Q: What does ML-HSE06 + spin-orbit coupling give for Ge/AlAs0.375P0.625 on GaAs(110) (remark: this method failed a lab check)?
A: The conduction band offset (AlAs<sub>0.375</sub>P<sub>0.625</sub> relative to Ge) is -0.2 eV.